Estimates, from a fitted model

# ML-estimated thermal conductivity [W/(m K)]; ML-estimated atomic volume [Å³]; ML-estimated Debye temperature [K]
Sr$_2$HfSiGe = 1.5 27 270
Pbam Ta$_4$Te$_4$P = 1.6 24 190
Nd$_{0.96}$Pr$_{0.04}$Ga$_{1.13}$Ge$_{0.88}$ = 6.0 22 320
Ho$_{1.96}$Zn$_{0.04}$O$_3$ = 6.6 14.7 390
ZnS$_2$O$_5$ = 2.1 13.9 300
LaVZn$_2$AsO$_8$ = 1.6 13.2 370
CsYbO$_2$ = 2.5 18.1 270
Ho2Zr2O7 = 1.9 13.1 520
LuAl$_5$Co = 49 16.8 490
Yb$_3$BO$_6$ = 4.1 12.1 410
GaSiS$_3$ = 2.8 21 270
HfNi$_{0.1}$Co$_{0.9}$Sb = 7.5 18.4 340
P$\bar{3}$m1 V$_{0.15}$Nb$_{0.06}$Ta$_{0.94}$S$_2$ = 3.2 18.6 290
As$_2$Co$_4$Yb = 3.1 13.8 320
ZnP3 = 5.0 18.4 380
Cs$_3$CaCu$_2$H$_{11}$O$_6$ = 0.8 13.8 230
CdSc2GeS6 = 2.0 22 290
SmNiSn$_4$ = 20 23 240
K2ZrTeS6 = 1.2 26 240
Pb0.89Sn0.11S = 1.0 26 200
ZnSb$_4$O$_{11}$ = 10 11.5 490
C$_{0.25}$B$_{0.75}$ = 100 7.7 1400
Ba3Dy2Zn6Sb8 = 1.0 28 220
Nb$_9$Ni$_2$S$_6$ = 3.9 16.8 350